ML estimates for real and hypothetical materials (not calculations).

Compound	Space group	Case	Theory	Remark	Formation energy with Fermi level at valence band top (charge +1) [eV]
Sr₂CaWO₆	P2₁/c, monoclinic	W monovacancy, optimal growth conditions for forming the defect	ML-r2SCAN with HSE06 band edges	further charges may be stable	5.44
Cu₂CdSiTeSe₃	Cm, monoclinic	Mg on the Cu site, optimal growth conditions for forming the defect	ML-r2SCAN with HSE06 band edges	further charges may be stable	0.15
BaCuSi₂P₃	P2₁/m, monoclinic	Se on the P site, optimal growth conditions for forming the defect	ML-r2SCAN with HSE06 band edges	further charges may be stable	0.59
Zn3In2Se6	R3	F on Se's site, in the growth that favours it most	ML-r2SCAN+rVV10 with HSE06 band edges	further charges may be stable	0.05
calcium selenite (CaSeO₃)	Pnma, orthorhombic	Ga on the Ca site, optimal growth conditions for forming the defect	ML-r2SCAN with HSE06 band edges	further charges may be stable	-0.69
Ra₂BaIrO₆	I4/m, tetragonal	Ra on the Ir site, optimal growth conditions for forming the defect	ML-r2SCAN with HSE06 band edges	further charges may be stable	4.00
aluminum vanadate (AlVO₄)	P1̄, triclinic	Si on the vanadium site, optimal growth conditions for forming the defect	ML-r2SCAN with HSE06 band edges	further charges may be stable	1.61
KCdSb	P4/nmm, tetragonal	S on the Sb site, optimal growth conditions for forming the defect	ML-r2SCAN+rVV10 with HSE06 band edges	further charges may be stable	0.67